ML estimates for known or invented materials:

[ML-r2SCAN + SOC] Nd3N2SeBr (Pnma, #62): conduction-band spin-splitting coefficient α = 0.0000 eV Å